Estimated by a model fitted to DFT

| crystal | space group | system | theory | remark | result |
|---|---|---|---|---|---|
| beta-Ga2O3 | C2/m | Se on O's site next to interstitial vanadium (V, which isn't a vacancy) | surrogate HSE | - | pairing energy (Fermi level at the host's own trapped hole's level, positive if bound) -1.98 eV |
| hexagonal La2O3 | P-3m1 | Hf on La's site next to Sn on La's site | surrogate HSE | shallow levels aren't counted | E(0/2+) - E_VBM 3.57 eV |
| zinc-blende ZnS | - | Pd_i migration, q = +2 | estimated HSE | - | migration barrier 0.72 eV |
| alpha-Al2O3 | R-3c | C on O's site next to interstitial Co | ML-estimated HSE | shallow levels aren't counted | E(0/1+) - E_VBM 3.94 eV |